Estimates, from a fitted model

For each compound: ML-estimated bulk modulus [GPa]; ML-estimated thermal conductivity [W/(cm K)]; ML-estimated atomic volume Ω [Å³/atom]; ML-estimated Hill shear modulus [GPa]
Dy2Ni1.94Cd0.9Mg0.1: 80, 0.188, 20.0, 32.3
Ir3Mg2O8: 190, 0.095, 10.77, 70
Y0.75Fe0.25CO3: 116, 0.0355, 12.12, 41.2
Hf0.9016Ge0.0184Se: 119, 0.0410, 19.93, 62
Sr3N2: 61, 0.0241, 22.8, 27.1
Cl7K3Mo: 15.2, 0.0105, 27.5, 7.2
CdN2: 67, 0.064, 15.10, 27.3
Ca2GaO4: 121, 0.0417, 12.95, 52
Bi12Fe4Sr: 58, 0.0185, 25.9, 22.9
Br6Rb2S: 15.7, 0.0065, 31.7, 7.7
Mn0.94V0.06RhP: 163, 0.0413, 13.28, 76
CeCs8O6: 28.0, 0.0076, 27.8, 10.9
Ir3Ni9Sm2Tl6: 124, 0.138, 16.59, 40.0
RbEu(NiP)4: 60, 0.151, 17.59, 36.3
PSSi: 21.7, 0.079, 21.4, 16.5
LaEuScO4: 129, 0.0223, 14.35, 67
KSb12Sr4: 31.1, 0.0224, 32.2, 17.7
Ca2Co2GaO2Se2: 73, 0.0250, 16.32, 37.8
Ca0.3Zn0.7O: 108, 0.058, 13.11, 33.5
H4Lu: 73, 0.066, 8.35, 46.9
Ti6Si1.3Ge0.7B [P-62m, No. 189]: 143, 0.206, 14.98, 101
Re0.8W0.2O3: 134, 0.291, 14.09, 72
Ir0.64Ru0.36: 336, 1.12, 13.87, 220
B3Br11Sn: 9.9, 0.0072, 30.5, 4.76